Surrogate-model predictions (not calculations).

Na2ZnGeSe4 in I-4, germanium-on-zinc antisite defect, at the allowed chemical potentials that minimize its formation energy
functional: ML-r2SCAN with HSE06 band edges
remark: further charges may be stable
defect formation energy at mid-gap: 0.80 eV

ordered Mg0.25Cd0.75Te in Amm2, iron on the magnesium site
functional: an ML model of the study of a defect (r2SCAN+rVV10, against HSE06's band edges)
remark: further charges may be stable
mid-gap defect formation energy in the most favourable chemical-potential limit: 0.45 eV